## Rh(001)–B-terminated W<sub>2</sub>B(001) interface
ML-r²SCAN+rVV10 results
remark: this method failed a lab check
work of separation (WoS): 5.34 J m-2

## FeIr6Ga in P4/mmm
ML-DFT (r2SCAN) results
remark: without LO-TO splitting
highest optical phonon frequency at Γ: 229 cm^-1

## Sn(100)–single-layer arsenene interface
ML-r²SCAN+rVV10 results
unrelaxed work of separation W<sub>sep</sub>: 0.40 J m-2

## 59.9SiO<sub>2</sub>–21.8Al<sub>2</sub>O<sub>3</sub>–14.3P<sub>2</sub>O<sub>5</sub>–4.1BaO glass (mol%)
ML-r²SCAN with HSE06's shift results
remark: a learned potential made the glass; this method failed a lab check
estimated E<sub>g</sub> (Tauc): 7.03 eV

## Ge<sub>27</sub>Sb<sub>9</sub>Te<sub>53</sub>Se<sub>11</sub> glass
ML-r²SCAN with HSE06's shift results
remark: a learned potential made the glass; this method failed a lab check
estimated E<sub>g</sub> (Tauc): 0.62 eV

## Cmc21 Rb2S3(100) on Fm-3m TiC(100)
ML-r²SCAN+rVV10 results
remark: this method failed a lab check
work of interfacial separation: 0.57 J m-2

## MnCoAgSn<sub>2</sub>F<sub>10</sub> in Cm
ML-r²SCAN+U and HSE06 results
static ε<sub>r</sub>: 13.2

## CrOs<sub>3</sub>B<sub>8</sub> in P6<sub>3</sub>/mmc
ML-DFT (r2SCAN) results
resistivity ρ at 300 K: 10.0 micro-ohm cm

## Ge6SbHPb2Se10 in P-1
ML-DFT (r2SCAN) results
mean κ<sub>lat</sub> at 300 K with no phonon–isotope scattering (r2SCAN phonon BTE): 0.61 W/m-K

## La12Ta6O25 in C222
ML-DFT (r2SCAN) results
shear elastic modulus: 62 GPa

## Si<sub>0.56</sub>Ba<sub>0.44</sub>O<sub>0.425</sub>N<sub>0.756</sub> glass
ML-r²SCAN+rVV10 results
remark: a learned potential made the glass
Young's modulus (Y): 75 GPa

## Ac<sub>2</sub>B<sub>15</sub> in I4/mcm
ML-DFT (r2SCAN) results
average linear thermal expansivity at T = 300 K: 4.8 ppm/K

## Ag in Im-3m, dilute Ti solute
ML-DFT (r2SCAN) results
enthalpy of dissolution of the solute from its elemental form: 0.62 eV

## C<sub>5</sub>H<sub>9</sub>O<sub>4</sub>PS in Pna2<sub>1</sub>, (110) facet
ML-DFT (r2SCAN) results
ionisation energy: 6.10 eV

## YRh<sub>5</sub>Ge<sub>2</sub> in I4/mmm, (101) facet
ML-DFT (r2SCAN) results
γ<sub>surf</sub>: 1.81 J m-2

## Sb<sub>10</sub>Ge<sub>12</sub>Te<sub>58</sub>S<sub>20</sub> glass
an ML model of a learned potential results
dens.: 5.03 g cm⁻³

## 60.7HfO<sub>2</sub>–34.6ZrO<sub>2</sub>–4.7Al<sub>2</sub>O<sub>3</sub> glass (mol%)
ML-r²SCAN+rVV10 results
remark: a learned potential made the glass
dens.: 7.73 g cm⁻³

## C<sub>11</sub>H<sub>12</sub>N<sub>2</sub>O in P2<sub>1</sub>
ML-r²SCAN+rVV10 results
electron effective mass m*: 5.3 mₑ

## MoSeS in P6<sub>3</sub>mc, N atom occupying a Se lattice site
ML-r²SCAN+rVV10 with HSE06 band edges results
remark: further charges may be stable
(0/-1) thermodynamic transition level above the valence band edge: 0.21 eV

## Sr2HfS4 in Pbca
ML-hybrid DFT (HSE06) results
electronic part of the relative permittivity (ε<sub>el</sub>): 5.44

## amorphous Al<sub>2</sub>O<sub>3</sub>/crystalline NbRe interface, with 4.5 interfacial O atoms per nm²
ML-DFT (r2SCAN) results
remark: a learned potential made the glass; this method failed a lab check
EWF: 4.38 eV

## YCo2Ag2BiF12 in P-31c
ML-r²SCAN+U results
remark: without LO-TO splitting
highest optical phonon frequency at Γ: 484 cm^-1

## LiFe<sub>2</sub>O<sub>3</sub> in P2<sub>1</sub>/m
ML-r²SCAN+U results
estimated bandgap energy: 0.96 eV

## LiAl<sub>2</sub>PS<sub>2</sub> in I-4m2, (001) facet
ML-r²SCAN+rVV10 results
ionisation energy: 4.12 eV

## Ge<sub>0.96875</sub>Si<sub>0.03125</sub>/ZnTe<sub>0.375</sub>S<sub>0.625</sub> heterojunction, coherently strained to (001)-oriented Ge
ML-HSE06+SOC results
remark: this method failed a lab check
E<sub>v</sub>(Si<sub>0.03125</sub>Ge<sub>0.96875</sub>) - E<sub>v</sub>(ZnS<sub>0.625</sub>Te<sub>0.375</sub>): 1.04 eV

## Cs<sub>3</sub>OsO<sub>6</sub> in P6<sub>3</sub>/mmc, (30-31) facet, from the bulk band edges
ML-DFT (r2SCAN) results
ionisation energy: 3.77 eV

## SrSi4O9 in P321, (10-10) surface
ML-DFT (r2SCAN) results
γ<sub>surf</sub>: 1.53 J m-2

## Pnma BaBr2(100) on Cmcm Sr2Ta2O7(010)
ML-r²SCAN+rVV10 results
remark: this method failed a lab check
work of interfacial separation: 0.48 J m-2

## titanium containing dissolved potassium at 600 kelvin
ML-DFT (r2SCAN) results
intergranular segregation free energy: -0.52 eV

## 48.8Al<sub>2</sub>O<sub>3</sub>–37.4SiO<sub>2</sub>–13.8La<sub>2</sub>O<sub>3</sub> glass (mol%)
ML-DFT (r2SCAN) results
remark: a learned potential made the glass
ΔE<sub>f</sub>: -3.20 eV atom⁻¹

## YB<sub>18</sub>As<sub>4</sub> in P1
ML-r²SCAN+rVV10 results
electron effective mass m*: 0.63 mₑ

## amorphous HfO<sub>2</sub>/crystalline Hf<sub>3</sub>Tl interface
ML-DFT (r2SCAN) results
remark: a learned potential made the glass; this method failed a lab check
EWF: 3.56 eV